Machine-learning estimates, not calculations

At the ML-predicted hybrid DFT (HSE06) level, a strontium–molybdenum defect pair (Sr_Hf–Mo_Hf) in monoclinic HfO2 shows a binding energy (positive if they attract) (Fermi level at the conduction band's bottom) of -0.58 eV.

At the ML-estimated hybrid DFT (HSE06) level, an iron–tantalum defect pair (Fe_i–Ta_B) in c-BN shows a binding energy (positive if they attract) (between neutral defects) of 1.75 eV.

According to ML-estimated hybrid DFT (HSE06), a carbon–beryllium defect pair (C_Zr–Be_Hf) in ordered Hf0.5Zr0.5O2 (Pc) (chemically ordered alloy) has a binding energy (positive if they attract) (Be_Hf(-2) + C_Zr(0) → Be_Hf–C_Zr(-2)) of 0.73 eV.

According to estimated hybrid DFT (HSE06), Ga on C's site next to P on C's site in 4H-SiC (P63mc) has a binding energy (positive if they attract) (Ga_C(-1) + P_C(+1) → Ga_C–P_C(0)) of 0.33 eV.

According to estimated hybrid DFT (HSE06), a tin–selenium defect pair (Sn_Ga–Se_As) in zinc blende GaAs has a binding energy (positive if they attract) (between neutral defects) of 0.16 eV.

At the estimated hybrid DFT (HSE06) level, a nickel–iron defect pair (Ni_i–Fe_Zr) in baddeleyite (ZrO2) shows a binding energy (positive if they attract) (Fermi level at the host's own trapped hole's level) of -0.15 eV.

According to ML-hybrid DFT (HSE06), silicon diffusing interstitially in zinc blende AlAs (1+ charge state) has a migration barrier of 1.12 eV.

At the ML-hybrid DFT (HSE06) level, Be on Al's site next to Re on Al's site in α-Al2O3 (R-3c) (remark: shallow levels aren't counted) shows a transition level above valence band (+3/+2) of 0.89 eV.

According to surrogate hybrid DFT (HSE06), a carbon–carbon defect pair (C_Si–C_Ge) in zinc blende Si0.5Ge0.5 (chemically ordered alloy) (remark: shallow levels aren't counted) has a transition level above valence band (-1/-2) of 0.98 eV.

According to ML-predicted hybrid DFT (HSE06), diffusion of oxygen-site silicon via oxygen vacancies in bixbyite Y2O3 (2+ charge state) has a migration barrier of 2.13 eV.

At the ML-estimated hybrid DFT (HSE06) level, a manganese–gallium defect pair (Mn_i–Ga_i) in monoclinic Ga2O3 (remark: shallow levels aren't counted) shows a transition level below conduction band (+4/+3) of 1.73 eV.

According to surrogate hybrid DFT (HSE06), molybdenum diffusing interstitially in anatase TiO2 (6+ charge state) has a migration barrier of 2.35 eV.

At the ML-hybrid DFT (HSE06) level, a vanadium interstitial defect adjacent to substitutional palladium in Si-I shows a binding energy (positive if they attract) (Pd_Si(-1) + vanadium_i(0) → Pd_Si–vanadium_i(-1)) of 1.51 eV.

At the ML-estimated hybrid DFT (HSE06) level, a molybdenum–barium defect pair (Mo_Hf–Ba_Si) in hafnon (HfSiO4) (remark: shallow levels aren't counted) shows a transition level above valence band (+2/+1) of 1.36 eV.

At the ML-predicted DFT (r2SCAN) level, manganese diffusing interstitially in β-Si3N4 (1+ charge state) shows a migration barrier of 0.19 eV.

At the estimated hybrid DFT (HSE06) level, a phosphorus–aluminum defect pair (P_Ga–Al_Ga) in wurtzite GaN shows a binding energy (positive if they attract) (between neutral defects) of 0.1 eV.

According to ML-hybrid DFT (HSE06), As on Ge's site next to interstitial Ni in diamond-cubic Ge (Fd-3m) has a binding energy (positive if they attract) (As_Ge(+1) + Ni_i(0) → As_Ge–Ni_i(+1)) of -0.01 eV.

According to ML-estimated hybrid DFT (HSE06), a zirconium–sulfur defect pair (Zr_Zn–S_O) in wurtzite ZnO has a binding energy (positive if they attract) (between neutral defects) of -0.23 eV.

According to ML-estimated hybrid DFT (HSE06), a fluorine–silicon defect pair (F_i–Si_C) in C (Fd-3m) has a binding energy (positive if they attract) (Si_C(0) + F_i(-1) + h⁺ → Si_C–F_i(0)) of 0.55 eV.

According to estimated hybrid DFT (HSE06), an iron–vacancy defect pair (Fe_i–V_Be) in wurtzite BeO has a binding energy (positive if they attract) (between neutral defects) of 9.68 eV.

According to ML-estimated hybrid DFT (HSE06), a beryllium–tin defect pair (Be_i–Sn_Sc) in cubic Sc2O3 has a binding energy (positive if they attract) (Sn_Sc(-1) + Be_i(+2) → Sn_Sc–Be_i(+1)) of 1.22 eV.

At the ML-predicted hybrid DFT (HSE06) level, a fluorine–tin defect pair (F_i–Sn_In) in cubic InP (F-43m) shows a binding energy (positive if they attract) (Sn_In(+1) + F_i(-1) → Sn_In–F_i(0)) of 0.42 eV.

At the estimated hybrid DFT (HSE06) level, a sodium–iron defect pair (Na_Zn–Fe_Zn) in sphalerite (ZnS) shows a binding energy (positive if they attract) (between neutral defects) of 1.15 eV.

According to surrogate hybrid DFT (HSE06), a beryllium–vacancy defect pair (Be_i–V_Se) in 2H-WSe2 (remark: shallow levels aren't counted) has a transition level below conduction band (+2/+1) of 1.33 eV.